Compound, Symmetry, Case, Functional, Remark, Result
SbB2O3F3, P1, -, ML-DFT-HSE06, -, estimated bandgap energy 6.35 eV
GaSb–AlSb0.9375P0.0625 heterointerface grown on In0.25Ga0.75Sb(001), -, -, ML-HSE06 with spin–orbit coupling, this method failed a lab check, band offset CBM(second layer) − CBM(first layer) 0.48 eV
Ga0.25In0.75As–Al0.4375In0.5625P heterointerface grown on InAs(001), -, -, ML-HSE06 with spin–orbit coupling, this method failed a lab check, band offset CBM(second layer) − CBM(first layer) 0.84 eV
La6N3Te2, "Cm, no. 8", "Te–La antisite pair, charge: 0", ML-DFT-r2SCAN, -, formation energy of a pair of neighbouring anti-site defects 5.10 eV
CoPt7, "Fm-3m, no. 225", "Co–Pt antisite pair, charge: 0", ML-DFT-r2SCAN, -, formation energy of a pair of neighbouring anti-site defects 0.17 eV
Ba4EuO12Pt3(101) surface, "C2/m, no. 12", -, ML-RPBE, -, DFT-RPBE CO adsorption energy -1.26 eV
amorphous Al0.89Ti0.11O1.312N0.162, -, -, ML-DFT-r2SCAN, a learned potential made the glass, estimated band gap including tail states 2.68 eV
La8Hf3Zr3O24, P42/m, -, ML-DFT-r2SCAN, -, electronic dielectric constant 4.43